Task: estimate the ML-r²SCAN result for a neutral missing nitrogen atom in Hf3NP in Cmcm (N-rich limit).
Answer: defect formation enthalpy ΔHf 3.89 eV

Q: What does ML-r2SCAN+rVV10 with HSE06 band edges give for Fm-3m ThGe(100) on P-3m1 HfS2(0001) (remark: this method failed a lab check)?
A: The Schottky barrier height for electrons is 0.25 eV.

Task: estimate the ML-PBE0 result for Ga on Si's site in SiO2 in P42/mnm (remark: further charges may be stable).
Answer: acceptor level (−/0) above Ev 0.92 eV

Task: estimate the ML-r2SCAN+rVV10 result for a CoAl (110) coating on LaPO4 (001) (remark: this method failed a lab check).
Answer: work of separation 0.80 J/m^2

Task: estimate the ML-r2SCAN+U+rVV10 result for Co3Mn4S14 in P42/mnm.
Answer: shear modulus μ 46.6 GPa

Q: What does ML-r2SCAN+rVV10, averaged at 300 K give for S2Sb2Sr5 in Ima2?
A: The mean hole effective mass mh* is 0.67 m_e.

Q: What does ML-r²SCAN give for Bi7Ni8WY8 in F-43m?
A: The bulk elastic modulus is 88 GPa.

Q: What does ML-HSE give for a germanium-for-phosphorus substitution in OPYZn in R-3m (remark: further charges may be stable)?
A: The acceptor level (−/0) above Ev is 0.19 eV.

Task: estimate the ML-r2SCAN on a learned potential's paths result for C migration by the interstitial mechanism in YScCTe in P63mc (path: the easiest).
Answer: barrier height for migration 0.96 eV

Q: What does ML-r²SCAN give for the (112) surface of NdRu9Zr4 in I4/mcm?
A: The r²SCAN adsorption energy of H is -1.04 eV.

Task: estimate the ML-r2SCAN+rVV10 result for In (001)/SnS2 monolayer.
Answer: unrelaxed work of separation W_sep 0.86 J/m^2

Task: estimate the ML-r²SCAN result for the (310) surface of Sc4Sn3 in I-43d.
Answer: E_surf 1.25 J/m^2

Q: What does ML-r2SCAN+rVV10 give for delafossite PtCoO2 (01-12) deposited on orthorhombic TiSi (210) (remark: this method failed a lab check)?
A: The work of separation is 2.61 J/m^2.

Q: What does ML-r2SCAN+rVV10 give for amorphous Sn67In17Ga16 oxide (remark: a learned potential made the glass)?
A: The density ρ is 6.49 g/cm^3.

Q: What does ML-r2SCAN with HSE06 band edges give for a nitrogen-on-germanium antisite defect in Ba2Ge5N8 in Pmn21 (remark: further charges may be stable)?
A: The acceptor level (−/0) above Ev is 2.47 eV.

Q: What does ML-r2SCAN+rVV10 with HSE06 band edges give for a Mo (110) coating on LaScO3 (010)?
A: The Schottky barrier height for electrons is 2.29 eV.

Task: estimate the ML-r2SCAN+rVV10 result for Ba4CuPd2Zn in P-6m2.
Answer: shear modulus μ 5.6 GPa

Task: estimate the ML-r²SCAN result for Ba2O4Ti in Pnma.
Answer: mean linear CTE at room temperature 13.7 10⁻⁶/K

Q: What does ML-HSE give for the (10-1) surface of MgCd2NpO6 in P21/c (from the bulk band edges)?
A: The ionization potential (IP) is 7.26 eV.

Task: estimate the ML-RPBE result for the (001) surface of SrRhPF in P4/nmm.
Answer: Ead of N using RPBE 1.01 eV

Q: What does ML-r²SCAN give for Hg in Al at 750 K?
A: The grain-boundary segregation free energy ΔG_seg is -0.42 eV.

Q: What does ML-r2SCAN+rVV10 with HSE06 band edges give for trigonal CaMg2Sb2 (10-11) with a cubic BaO (100) overlayer?
A: The VBO (BaO relative to CaMg2Sb2) is -2.54 eV.

Q: What does ML-r2SCAN+rVV10 give for the (103) surface plane of CdCu2Ge5S12 in I-4?
A: The E_surf is 0.63 J/m^2.

Task: estimate the ML-r2SCAN+rVV10 with HSE06 band edges result for a titanium-on-selenium antisite defect in Se6TiZr2 in C2/m (in the growth limit that most favours this defect) (remark: further charges may be stable).
Answer: E_form (EF at midgap) 1.34 eV